Values estimated by a neural network (not calculations):

Q: What does ML-r2SCAN give for the NaLaZrO4 (100) surface (P4/nmm) (from the bulk band edges)?
A: The ionization potential is 4.85 eV.

Task: estimate the ML-HSE06 result for Tl3SbSe3 (P2_13).
Answer: estimated energy band gap 1.60 eV

Q: What does ML-r2SCAN and r2SCAN+rVV10 give for CsScP2Se6 (P2_13)?
A: The low-frequency dielectric constant is 8.4.

Task: estimate the ML-r2SCAN result for the La3GaC (110) surface (Pm-3m).
Answer: electron work function 2.06 eV

Q: What does ML-r2SCAN give for the Sr3CaTi4O12 (20-3) surface (C2)?
A: The surface energy per unit area is 1.26 J/m².

Task: estimate the ML-r2SCAN result for the (201) surface of Sc6Mo2N (P4/mmm).
Answer: electron work function 3.42 eV

Task: estimate the ML-r2SCAN+rVV10 with HSE06 band edges result for Tm(0001) on top of CaGe2O5(10-1), lattice match 2 (remark: this method failed a lab check; 4f levels left out).
Answer: n-type Schottky barrier height 0.76 eV

Task: estimate the ML-HSE06 + SOC result for the interface of SiSn (Sn fraction 0.09375) with In0.3125Al0.6875As0.25P0.75, coherently strained to (110)-oriented GaAs (remark: this method failed a lab check).
Answer: conduction-band edge of the second layer above that of the first layer 0.37 eV

Q: What does ML-r2SCAN give for KZr3C2S2 (R-3m)?
A: The shear modulus is 79 GPa.

Q: What does ML-r2SCAN give for InTi4N5 (P-3m1)?
A: The shear modulus is 115 GPa.

Task: estimate the ML-r2SCAN result for amorphous Ta82Ti14Cu4 oxide (remark: a learned potential made the glass).
Answer: static k value 20.4

Q: What does ML-r2SCAN+U give for Cs2Rb2NaAgBi2F12 (Fm-3m) (at 300 K)?
A: The phonon thermal conductivity of the isotopically pure crystal is 0.64 W m-1 K-1.